Rough figures, taken from calculations and perturbed at random.

Turning to bismuth substituted for antimony at the interface of InAs grown on GaSb(001) (1.33×10¹⁴/cm²), the approximate DFT-r2SCAN segregation energy (from the interior of GaSb) amounts to about 0.0 eV.
Applied to a complex of a scandium-site vacancy and an oxygen-site vacancy (V_Sc–V_O) in cubic Sc2O3 (Ia-3), approximate DFT-r2SCAN gives the lowest energy found relative to the nearest pair (charge -1, 4.65 Å apart) as about 1.35 eV.
Within the approximate DFT-HSE06 approximation, the migration barrier (within the (0 0 1) plane) for Ta_i diffusion in bulk 2H-WS2 (P63/mmc, net charge 0, unpaired electrons: 5) (remark: If the spin changes on the way, to 1 unpaired electrons, the barrier in r2SCAN could be as low as 1.19 eV; If the spin changes on the way, to 1 unpaired electrons, the barrier in HSE06 could be as low as 1.63 eV; If the spin changes on the way, to 3 unpaired electrons, the barrier in r2SCAN could be as low as 1.25 eV; If the spin changes on the way, to 3 unpaired electrons, the barrier in HSE06 could be as low as 1.65 eV) takes the value about 2.47 eV.
Our approximate DFT-HSE06 estimate of the binding energy (positive if they attract) (between neutral defects) for a complex of substitutional antimony and substitutional antimony (Sb_Si–Sb_Si) in Si is -0.50 eV.
Approximate DFT-HSE06 predicts the transition level below conduction band (+3/0) for N on O's site next to Nb on Hf's site in monoclinic HfO2 (P21/c) to be 4.4 eV.
For reference, the approximate DFT-r2SCAN migration barrier (in all three dimensions) for Ni_i diffusion in garnet Y3Al5O12 (Ia-3d, doubly positive, unpaired electrons: 2) is 0.73 eV.
This section concerns a complex of a tin-for-hafnium substitution and a barium-for-hafnium substitution (Sn_Hf–Ba_Hf) in monoclinic HfO2 (P21/c) (remark: the host may rearrange around Ba_Hf–Sn_Hf(0); the host may rearrange around Ba_Hf(0)), whose binding energy (positive if they attract) (between neutral defects) in approximate DFT-HSE06 is 1.19 eV.
Density functional theory with approximate DFT-r2SCAN puts the transition level above valence band (+2/0) for a complex of a phosphorus-site vacancy and a magnesium-for-indium substitution (V_P–Mg_In) in InP at about -0.25 eV.
In the case of a complex of an oxygen-site vacancy and a titanium-for-magnesium substitution (V_O–Ti_Mg) in MgO, the transition level above valence band (+3/+2) from approximate PBE0 is 3.31 eV.
